## SrAlIn4 (space group Cmcm)
ML-r²SCAN results
ρ(300 K): 25.9 micro-ohm cm

## Sn2Nb2O7 (space group Fddd, orthorhombic)
ML-r²SCAN results
CBM effective mass: 1.26 m_e

## amorphous Ge43Se47Te10
ML-r2SCAN+rVV10 results
remark: a learned potential made the glass
formation energy per atom (E_form): -0.11 eV atom⁻¹

## Ti2Pd5 (space group R-3m), (0001) surface
ML-r²SCAN results
specific surface energy: 1.50 J/m^2

## Bi2O2S (011) [Pnnm]/MgS (100) [Fm-3m] interface
ML-r2SCAN+rVV10 with HSE06 band edges results
VBM of Bi2O2S relative to MgS: 0.05 eV

## amorphous SiO2/HfO2 with an oxide layer of 50% Ce and 50% Li, at 3.6×10¹⁴ cations/cm²
ML-r²SCAN results
remark: a learned potential made the glass; this method failed a lab check; the HfO2 is largely crystalline
threshold voltage shift: -0.726 V

## Mg7Co9Ge18Pd3 (space group R3)
ML-r²SCAN results
estimated E_gap: 0.00 eV

## K2CeMnO4 (space group I4/m, tetragonal)
ML-r2SCAN+U results
estimated E_gap: 1.40 eV

## film of V (110) on cubic perovskite-structured KTaO3 (110)
ML-r2SCAN+rVV10 with HSE06 band edges results
Schottky barrier height for electrons: -0.35 eV

## AlN (0001) contacted by RhAs
ML-r2SCAN with HSE06 band edges results
remark: this method failed a lab check
Schottky barrier height for electrons: 2.35 eV

## Ia-3 Dy2O3(110) on F-43m BeS(110)
ML-r2SCAN+rVV10 with HSE06 band edges results
remark: 4f levels left out
VBM of Dy2O3 relative to BeS: -1.84 eV

## BaCdSe2 (space group Pmc21, orthorhombic), antisite Ba on the Cd sublattice, in the growth that favours it most
ML-r2SCAN+rVV10 with HSE06 band edges results
remark: further charges may be stable
defect formation energy with E_F halfway between the VBM and CBM: 1.19 eV

## Mn2Pt3 (space group I4/mmm), (111) surface
ML-r²SCAN results
electron work function: 4.67 eV

## monolayer ZrNCl on Pt(111)
ML-r2SCAN+rVV10 with HSE06 band edges results
remark: this method failed a lab check
Schottky barrier height for electrons: 0.64 eV

## Rb2BeH4(001) surface (space group Pnma, orthorhombic)
ML-r²SCAN results
ionisation energy: 4.52 eV

## Sr3SbP3O13 (space group P212121, orthorhombic)
ML-r²SCAN results
r2SCAN high-frequency relative permittivity: 2.77